Rough figures, taken from calculations and perturbed at random

* HfO2 (Pca21), nearest-neighbor pair of magnesium in place of one hafnium atom and magnesium at a hafnium site: approximate HSE06 (remark: the host may rearrange around Mg_Hf–Mg_Hf(0); the host may rearrange around Mg_Hf(0)) binding energy in the neutral charge state 1.69 eV